ML-HSEsol predicts that Ag2GeO3 (Cc) has a predicted band gap of 1.40 eV.
ML-HSE06 hybrid DFT gives a H interstitial in Bi2Zr4O11 (C2/c) (remark: further charges may be stable) a transition level above valence band (+1/0) of 3.50 eV.
ML-r²SCAN with HSE06 band edges predicts that Zn substituting for Mg in ordered MgSe0.2S0.8 (I4/mmm) (remark: further charges may be stable) has a transition level above valence band (+1/0) of 0.20 eV.
ML-r2SCAN meta-GGA gives crystalline CuTaC2 on amorphous Al2O3 (remark: a learned potential made the glass; this method failed a lab check) an effective work function of 4.35 eV.
ML-r²SCAN+rVV10 predicts that orthorhombic yttrium borate (100) covered by cubic SiGe(110) (remark: this method failed a lab check) has a work of separation of 1.39 J/m².
ML-r²SCAN on a learned potential's paths predicts that N diffusion via vacancies in Ti2AlN MAX phase (path: the easiest) has a migration barrier of 3.65 eV.
ML-r²SCAN+rVV10 predicts that rhombohedral gallium oxide (01-12) covered by cubic silver chloride (110) (remark: this method failed a lab check) has a work of separation of 0.91 J/m².
ML-r2SCAN meta-GGA gives a neutral missing Ru atom in Ti3Mn2V2Ru2W2 (P3m1) (Ru-rich limit) a formation energy of 3.06 eV.
ML-r²SCAN+rVV10 with HSE06 band edges predicts that orthorhombic zinc monoantimonide (010) on top of cubic strontium zirconate (110) has a valence offset (film less substrate) of 3.40 eV.
ML-HSE06+SOC gives the In0.0625Ga0.9375Sb/InAs0.4375P0.5625 heterojunction on InP(110) (remark: this method failed a lab check) an electron barrier from the first layer into the second of -0.49 eV.
ML-r²SCAN+rVV10 gives glassy Al19Si43Sb25S13 (remark: a learned potential made the glass) a density of 3.85 g/cm³.
ML-r²SCAN+rVV10 gives the ThH2-structured diplatinum silicide (100)/indium(101) interface (remark: this method failed a lab check) a work of separation of 2.18 J/m².